Surrogate-model predictions

Within ML-estimated HSE06, a substitutional Li impurity at the Ga site adjacent to an interstitial F atom (Li_Ga–Fᵢ) in zinc-blende GaP (F4̄3m) is found to have a binding energy (positive if they attract) (Fermi level at the valence band's top) of 1.47 eV. Within surrogate HSE06, Ag on Al's site next to B on Al's site in wurtzite AlN (P63mc) (remark: shallow levels aren't counted) is found to have a transition level above valence band (-1/-2) of 2.41 eV. A substitutional C impurity at the Ga site adjacent to a Ga self-interstitial (C_Ga–Gaᵢ) in alpha-GaN was studied in ML-HSE06, where its binding energy (positive if they attract) (C_Ga(+1) + Ga_i(+3) → C_Ga–Ga_i(+4)) equals 1.16 eV. Within surrogate HSE06, a substitutional I impurity at the O site adjacent to a substitutional Y impurity at the Zr site (I_O–Y_Zr) in monoclinic ZrO₂ (P2₁/c) is found to have a binding energy (positive if they attract) (I_O(+1) + Y_Zr(-1) → I_O–Y_Zr(0)) of 0.52 eV.